Surrogate-model predictions

According to ML-estimated r2SCAN+rVV10, an Al(111)/RuO2(110) (rutile structure) stack (remark: this method has passed no lab check, and failed one on pairs that react) has a reversible work per unit area to separate the interface into two free surfaces of 3.48 J/m². At the ML-estimated r2SCAN+rVV10 level, the YB2(11-20)/MoN(10-10) interface shows a work per unit area to separate the interface into two free surfaces of 3.34 J/m². At the ML-estimated r2SCAN+rVV10 level, the VIr3(110)/NiMnSb(100) interface shows a work per unit area to separate the interface into two free surfaces of 4.46 J/m². At the ML-estimated r2SCAN+rVV10 level, P4/nmm WO3(001) on P-43m Cu3VSe4(100) shows a work per unit area to separate the interface into two free surfaces of 0.53 J/m². According to ML-estimated r2SCAN+rVV10, an Ir(001)/Ca-terminated CaZrO3(010) (orthorhombic perovskite structure) stack (remark: this method failed a lab check: a work of adhesion's change between two substrates) has a reversible work per unit area to separate the interface into two free surfaces of 1.49 J/m². At the ML-estimated r2SCAN+rVV10 level, the Tm(0001)/Ho(0001) interface shows a work per unit area to separate the interface into two free surfaces of 2.53 J/m². At the ML-estimated r2SCAN+rVV10 level, the NdSb(100)/TbMg(110) interface shows a work per unit area to separate the interface into two free surfaces of 1.13 J/m². At the ML-estimated r2SCAN+rVV10 level, the TbMg(111)/Ti2AlN(0001) interface shows a work per unit area to separate the interface into two free surfaces of 2.74 J/m². At the ML-estimated r2SCAN+rVV10 level, the Ta2N(10-10)/LaMg3(110) interface shows a work per unit area to separate the interface into two free surfaces of 2.94 J/m². According to ML-estimated r2SCAN+rVV10, the NbP(001)/WSi2(110) interface has a work per unit area to separate the interface into two free surfaces of 4.85 J/m². According to ML-estimated r2SCAN+rVV10, the AlInN2(010) [wurtzite (10-10)]/Li2O(111) interface has a work per unit area to separate the interface into two free surfaces of 1.42 J/m². At the ML-estimated r2SCAN+rVV10 level, F-43m CdSe(110) on F-43m ScNiSb(110) shows a work per unit area to separate the interface into two free surfaces of 1.66 J/m². According to ML-estimated r2SCAN+rVV10, the Ta2C(10-10)/Ba2ZrS4(001) interface (remark: this method failed a lab check: work of separation) has a work per unit area to separate the interface into two free surfaces of 2.24 J/m². According to ML-estimated r2SCAN+rVV10, Cmcm NiB(010) on Pnnm Pd2B(010) has a work per unit area to separate the interface into two free surfaces of 2.96 J/m². According to ML-estimated r2SCAN+rVV10, F-43m InP(110) on R-3m CuRhO2(01-12) has a work per unit area to separate the interface into two free surfaces of 1.63 J/m². According to ML-estimated r2SCAN+rVV10, Cmcm CaAg(001) on Pnma IrGe(011) has a work per unit area to separate the interface into two free surfaces of 2.43 J/m². At the ML-estimated r2SCAN+rVV10 level, the HfPdSn(110)/KMgF3(110) interface shows a work per unit area to separate the interface into two free surfaces of 0.83 J/m². At the ML-estimated r2SCAN+rVV10 level, the hexagonal Co(0001)/In2Si2O7(110) interface (remark: this method failed a lab check: work of separation) shows a work per unit area to separate the interface into two free surfaces of 1.49 J/m². According to ML-estimated r2SCAN+rVV10, Fm-3m RbCl(100) on I41/a CaMoO4(001) has a work per unit area to separate the interface into two free surfaces of 0.31 J/m². At the ML-estimated r2SCAN+rVV10 level, Pm-3m PrHg(110) on P-4m2 Si3Ge(112) [diamond structure (110)] (remark: this method failed a lab check: work of separation) shows a work per unit area to separate the interface into two free surfaces of 2.37 J/m². According to ML-estimated r2SCAN+rVV10, P-3m1 Ta2C(0001) on Fm-3m PtSn2(111) has a work per unit area to separate the interface into two free surfaces of 2.71 J/m². At the ML-estimated r2SCAN+rVV10 level, a Ga(010)/Pt-terminated PtCoO2(0001) (delafossite structure) stack (remark: this method has passed no lab check, and failed one on pairs that react) shows a reversible work per unit area to separate the interface into two free surfaces of 4.54 J/m². At the ML-estimated r2SCAN+rVV10 level, the Ir2P(100)/TlErS2(0001) interface (remark: this method failed a lab check: work of separation) shows a work per unit area to separate the interface into two free surfaces of 1.06 J/m². According to ML-estimated r2SCAN+rVV10, the Pr(0001)/MoN(11-20) interface has a work per unit area to separate the interface into two free surfaces of 3.36 J/m².